Fe2Ge2O7 (space group P-1, No. 2) by ML-r2SCAN+U => J_s 0.002 T
Fe3LaN4 (space group P-4m2) by ML-r2SCAN => J_s 0.002 T
V7Cr16Sn8WS48 (space group Pmma) by ML-r2SCAN+rVV10 => J_s 0.217 T
Cu13S7 (space group P2/c, No. 13) by ML-r2SCAN+U+rVV10 => J_s 0.021 T